Estimates from a network trained on simulations for known or invented materials (not first-principles results).

Q: What does ML-DFT (r2SCAN) give for the crystalline Zr3ScN4/a-ZrO2 interface (remark: a learned potential made the glass; this method failed a lab check)?
A: The gate electrode EWF is 3.44 eV.

Task: estimate the ML-DFT (r2SCAN) result for the Ta3Pt/a-HfO2 interface, with 7 interfacial O atoms per nm² (remark: a learned potential made the glass; this method failed a lab check).
Answer: gate electrode EWF 4.12 eV

Task: estimate the ML-DFT (r2SCAN) result for MoRe on amorphous ZrO2 (remark: a learned potential made the glass; this method failed a lab check).
Answer: gate electrode EWF 4.08 eV

Q: What does ML-DFT (r2SCAN) give for the largely disordered Hf3Pd/a-Al2O3 interface, with 2 interfacial O atoms per nm² (remark: a learned potential made the glass; this method failed a lab check)?
A: The gate electrode EWF is 3.66 eV.

Q: What does ML-DFT (r2SCAN) give for Sr3W on amorphous HfO2 (remark: a learned potential made the glass; this method failed a lab check)?
A: The gate electrode EWF is 3.25 eV.

Task: estimate the ML-DFT (r2SCAN) result for IrTl on amorphous HfO2 (remark: a learned potential made the glass; this method failed a lab check).
Answer: gate electrode EWF 4.04 eV

Task: estimate the ML-DFT (r2SCAN) result for the SbMn/a-HfO2 interface (remark: a learned potential made the glass; this method failed a lab check).
Answer: gate electrode EWF 4.66 eV

Q: What does ML-DFT (r2SCAN) give for CoSi on amorphous HfSiO4 (remark: a learned potential made the glass; this method failed a lab check)?
A: The gate electrode EWF is 4.51 eV.

Q: What does ML-DFT (r2SCAN) give for the crystalline TaPt/a-Al2O3 interface (remark: a learned potential made the glass; this method failed a lab check)?
A: The gate electrode EWF is 4.53 eV.

Task: estimate the ML-DFT (r2SCAN) result for Co3Cr on amorphous ZrO2 (remark: a learned potential made the glass; this method failed a lab check).
Answer: gate electrode EWF 4.33 eV

Task: estimate the ML-DFT (r2SCAN) result for the BiLa/a-HfO2 interface (remark: a learned potential made the glass; this method failed a lab check).
Answer: gate electrode EWF 3.34 eV

Q: What does ML-DFT (r2SCAN) give for the Ru3Tl/a-HfSiO4 interface (remark: a learned potential made the glass; this method failed a lab check)?
A: The gate electrode EWF is 4.35 eV.

Task: estimate the ML-DFT (r2SCAN) result for the crystalline PbZrC2/a-ZrO2 interface, with 7 interfacial O atoms per nm² (remark: a learned potential made the glass; this method failed a lab check).
Answer: gate electrode EWF 4.00 eV

Q: What does ML-DFT (r2SCAN) give for the largely disordered InNb/a-ZrO2 interface (remark: a learned potential made the glass; this method failed a lab check)?
A: The gate electrode EWF is 3.86 eV.

Q: What does ML-DFT (r2SCAN) give for the Sr3Mo/a-SiO2 interface (remark: a learned potential made the glass; this method failed a lab check)?
A: The gate electrode EWF is 2.91 eV.

Q: What does ML-DFT (r2SCAN) give for ReLu on amorphous HfO2 (remark: a learned potential made the glass; this method failed a lab check)?
A: The gate electrode EWF is 3.34 eV.